Estimates from a network trained on simulations for real and hypothetical materials (not calculations):

## monoclinic KPaCl₆ (C2/m)
ML-r²SCAN and r²SCAN+rVV10 results
birefringence: 0.037

## trigonal HfB₂O₅ (P3₁21)
ML-r2SCAN meta-GGA results
birefringence: 0.041

## BaAl2O4 (P-31m)
ML-r²SCANh, of the electrons alone, at long wavelengths results
birefringence: 0.008

## MgZnGe2As4 (I-4)
ML-HSE06 hybrid DFT results
birefringence: 0.041

## CeCdAsN (P4/nmm)
ML-r2SCAN meta-GGA results
birefringence: 0.473

## SrMg3Hf4O12 (Pm)
ML-HSE06 hybrid DFT results
birefringence: 0.021

## tetragonal BaGd₂PdO₅ (P4/mbm)
ML-r²SCAN and HSE06 results
birefringence: 0.089

## orthorhombic BaMn₂S₄(S₂)₂ (P2₁2₁2)
ML-HSE06 hybrid DFT results
birefringence: 0.589

## triclinic CuAg₃B₃Te₃Se (P1̄)
ML-r2SCAN meta-GGA results
birefringence: 0.303

## triclinic NaSe₂O₇ (P1̄)
ML-HSE06 hybrid DFT results
birefringence: 0.111

## trigonal BaTaNbO₆ (P3̄1c)
ML-HSE06 hybrid DFT results
birefringence: 0.253

## Re3SiO7F11 (Fmm2)
ML-r²SCAN and r²SCAN+rVV10 results
birefringence: 0.095